Estimated by a model fitted to DFT

| Formula | System | Method | Result |
|---|---|---|---|
| Hf0.5Zr0.5O2 in hafnia's polar orthorhombic form, with Hf and Zr in alternate (001) planes | P on Hf's site next to interstitial Fe | ML-predicted HSE06 | binding energy (positive if they attract) (P_Hf(-3) + Fe_i(0) → P_Hf–Fe_i(-3)) 1.3 eV |
| bulk 2H-WSe2 | Ti at a site normally held by W with F at an interstitial site as its nearest neighbour | ML-predicted HSE06 | binding energy with the Fermi level at the conduction band's bottom -0.66 eV |
| low quartz (SiO2) | P_Si-Sr_Si complex | ML-predicted HSE06 | neutral binding energy 5.93 eV |
| Ge-I | complex of Zn on the Ge site and a Ni atom at an interstitial site | ML-HSE06 | binding energy of the -2 complex 0.18 eV |